Machine-learning estimates, not calculations

Mo [Im-3m], Na hopping via vacancies, bcc, on Mo's site, paired with a vacancy of Mo | ML-estimated r2SCAN | kinetic barrier to long-range diffusion: 1.59 eV
zinc-blende ZnTe, Hf_Zn-Zn_i complex | estimated HSE06 | fixed-charge binding energy (q = 0): 0.67 eV
cuprite Cu2O, interstitial Fe in the +3 charge state | ML-r2SCAN | migration energy: 0.39 eV
bixbyite In2O3 [Ia-3], titanium in place of one indium atom beside rhenium at an indium site | ML-HSE06 (remark: shallow levels aren't counted) | ε(+3/+2) referenced to the valence band edge: 2.03 eV
cubic BN, magnesium in place of one boron atom next to a vacant nitrogen site | ML-estimated HSE06 (remark: shallow levels aren't counted) | energy of the 0/-1 transition above the valence band top: 4.84 eV
CaF2 [Fm-3m], diffusing Ga interstitials carrying total charge +1, fluorite-type | estimated HSE06 | kinetic barrier to long-range diffusion: 1.11 eV
wurtzite AlN, iron at an aluminum site paired with a nitrogen atom at an interstitial site | ML-HSE06 (remark: shallow levels aren't counted) | location of ε(-1/-2) above the valence band edge: 4.07 eV
β-Ga2O3, nearest-neighbor pair of a Zr atom occupying a Ga site and As replacing an O atom | surrogate HSE06 | binding energy (positive if they attract) (Fermi level at the conduction band's bottom): 0.24 eV
rutile TiO2 [P42/mnm], single K interstitial paired with a vacant Ti site at nearest-neighbour distance | ML-HSE06 (remark: shallow levels aren't counted) | +1/-1 level, VBM-referenced: 1.19 eV
β-Si3N4, N on Si's site next to Se on N's site | estimated HSE06 | stabilization energy of the pair in N_Si(+1) + Se_N(+1) → N_Si–Se_N(+2): 0.87 eV
wurtzite GaN, Mg_Ga-Re_Ga pair | estimated HSE06 (remark: shallow levels aren't counted) | +2/+1 charge-state transition energy above the VBM: 1.1 eV
Hf0.5Zr0.5O2 in hafnia's polar orthorhombic form, with Hf and Zr in alternate (001) planes, Sc_Hf-Cu_i pair | ML-estimated HSE06 | binding energy at E_F = mid-gap: 0.43 eV
quartz-type GeO2, nearest-neighbour configuration of Mg at a site normally held by Ge and C substituting for Ge | estimated HSE06 | binding energy (positive if they attract) (C_Ge(0) + Mg_Ge(-2) → C_Ge–Mg_Ge(-2)): 0.67 eV
monoclinic ZrO2 [P21/c], extra Cu atom between lattice sites as a nearest neighbour of Al substituting for Zr | ML-predicted HSE06 (remark: shallow levels aren't counted) | transition level above valence band (+2/+1): 0.77 eV
3C-SiC [F-43m], Cl occupying one C site and an extra Li atom between lattice sites on neighbouring sites | estimated HSE06 (remark: shallow levels aren't counted) | location of ε(+3/+2) above the valence band edge: 1.03 eV
HfO2 [Pca21], As on Hf's site next to interstitial O | surrogate HSE06 | association energy for As_Hf(+1) + O_i(0) → As_Hf–O_i(+1): 0.41 eV
rutile SnO2, Fe_i interstitial beside C at an O site | ML-HSE06 | binding energy (positive if they attract) (C_O(0) + Fe_i(+1) → C_O–Fe_i(+1)): 1.91 eV
cubic AlAs, one F atom in an interstitial position and the N_As substitutional defect on neighbouring sites | estimated HSE06 (remark: shallow levels aren't counted) | transition level above valence band (+1/-1): 0.7 eV
2H-WS2 [P63/mmc], Ca_W-Nb_W complex | surrogate HSE06 | defect-pair binding energy for Ca_W(0) + Nb_W(-1) → Ca_W–Nb_W(-1): 0.24 eV
crystalline InGaZnO4, with Ga and Zn ordered in rows, nearest-neighbour pair of Ca substituting for Ga and an extra N atom between lattice sites | ML-HSE06 (remark: shallow levels aren't counted) | location of ε(+2/+1) above the valence band edge: 0.55 eV
2H-WSe2, nearest-neighbour configuration of Cl at a site normally held by Se and Mg occupying one W site | surrogate HSE06 | binding energy (positive if they attract) (Cl_Se(+1) + Mg_W(-1) → Cl_Se–Mg_W(0)): 1.45 eV
ceria (CeO2) [Fm-3m], Ag at a site normally held by Ce as a nearest neighbour of one P atom in place of a host O atom | estimated HSE06 (remark: shallow levels aren't counted) | ε(0/-2) above the valence band maximum: 2.52 eV
theta-Al2O3 [C2/m], 1NN complex of the Y_Al substitutional defect with a single As atom replacing Al | ML-HSE06 | E_B (neutral): 0.21 eV
GaAs [F-43m], vacancy-assisted Nb on Ga sites (with V_Ga) in charge state -1, zinc-blende | surrogate r2SCAN | hopping barrier for long-range diffusion: 2.01 eV